Estimates, from a fitted model

For each compound: ML-estimated Debye θ [K]; ML-estimated highest phonon frequency [cm^-1]; ML-estimated incompressibility [GPa]; ML-estimated thermal conductivity [W/(m K)]
LaSb2N2: 260 571 69 9.9
zinc cobalt arsenide (ZnCo2As2): 313 297 100 15.4
Zr2Co0.6Ni0.4: 232 213 100 7.3
LuCu4As: 267 246 110 26.7
YbLaSSeO: 249 431 80 1.88
CeGeCo2: 281 266 110 12.5
Ce2In8Ni: 211 192 67 25.7
EuNiMg: 222 245 41 16.4
HfOSn: 300 450 130 20.1
FNSi (Cmc21): 647 1042 68 20.2
PSe1.65S0.35: 152 550 13 1.97
Mg6Ni16Si6.7Ga0.3: 460 417 150 20.7
LiSi2As2: 350 501 51 8.8
Ba2Sr2NiS2O2: 257 499 57 1.42
intermetallic Ce9Mg5Nb5: 179 237 43 6.6
SrGa3Rh: 282 232 74 19.3
NaAl0.85Ce0.15Te2 (I4/mcm): 173 359 24 0.71
Pt2SiY: 287 346 160 10.6
cobalt copper oxide (Co2Cu3O6): 415 642 170 7.2
gadolinium antimonide (GdSb2): 211 168 59 8.0
Pb1.2Bi0.8F: 135 194 47 9.1
KFeMo2O8: 292 952 31 2.67
cadmium indium silver selenide (CdInAgSe3): 168 225 47 0.81
potassium terbium tin sulfide (KTbSnS4) (P21): 207 363 27 1.19
OSn2: 213 320 44 14.1
intermetallic Ta(FeSn)6: 335 277 110 6.8
calcium niobium oxide (CaNb8O14): 557 739 190 3.61
Mn2Te2H (I4/mmm): 180 881 25 2.54
InH10C2N: 241 3158 10 1.43
intermetallic AlWIr: 360 346 260 24.9
neodymium hafnium boride (Nd0.6Hf0.4B12): 919 1134 220 53
B13Eu: 927 1180 190 24.0